Estimated by a model fitted to DFT

At the estimated HSE06 level, Ti substituting for Hf immediately neighbouring one Se atom in place of a host O atom in monoclinic HfO2 shows a binding energy of the complex formed via Se_O(+2) + Ti_Hf(0) → Se_O–Ti_Hf(+2) of 0.84 eV.